Task: estimate the ML-DFT-PBEsol result for the (221) surface of Pr2Ir2Cu (P4332).
Answer: E_vac − EF 3.19 eV

Task: estimate the ML-r²SCAN+rVV10 with HSE06 band edges result for P-3m1 Ge2As2Te5(0001) on I41/amd HfSiO4(110).
Answer: valence-band edge of Ge2As2Te5 above that of HfSiO4 4.74 eV

Task: estimate the ML-r²SCAN+rVV10 result for Sn6BaTe2 (No. 12).
Answer: plasma frequency ωp 1.94 eV

Task: estimate the ML-r²SCAN on a learned potential's paths result for francium interstitial migration in Ho2Fr2B2TeO10 (No. 14) (ion charge: 1, path: the easiest).
Answer: activation energy for migration 0.36 eV